Machine-learning estimates, not calculations

At the ML-predicted r²SCAN+rVV10 level, the Pd₃S(001)/YNiSb(110) interface (remark: this method failed a lab check: work of separation) shows a work of interfacial separation of 2.66 J m-2. At the ML-predicted r²SCAN+rVV10 level, the BaAg₅(0001)/HoTl(111) interface shows a work of interfacial separation of 1.82 J m-2. According to ML-predicted r²SCAN+rVV10, the Ta₂C(101̄0)/FePt(001) interface has a work of interfacial separation of 6.37 J m-2. According to ML-predicted r²SCAN+rVV10, the ZrC(100)/Ta(111) interface has a work of interfacial separation of 3.52 J m-2. At the ML-predicted r²SCAN+rVV10 level, F-43m TiPtSn(110) on P42/mnm MgH2(100) shows a work of interfacial separation of 1.71 J m-2. According to ML-predicted r²SCAN+rVV10, the ErMg(111)/VRh₃(100) interface has a work of interfacial separation of 4.02 J m-2. At the ML-predicted r²SCAN+rVV10 level, the ZnSe(110)/Mg₂Sn(110) interface shows a work of interfacial separation of 0.51 J m-2. At the ML-predicted r²SCAN+rVV10 level, the Rh(100)/Gd₃BiO₃(100) interface (remark: this method failed a lab check: work of separation) shows a work of interfacial separation of 2.99 J m-2.